crystal & method & remark & Schottky barrier Φ$_{n}$ [eV] \\
\hline
tetragonal RbN$_{3}$(100) covered by orthorhombic ScSi(010) & ML-r2SCAN+rVV10 with HSE06 band edges & this method failed a lab check & 1.2 \\
rhombohedral AlF$_{3}$(11$\bar{2}$0) covered by tetragonal Ni$_{3}$P(110) & ML-r2SCAN+rVV10 with HSE06 band edges & this method failed a lab check & 2.9 \\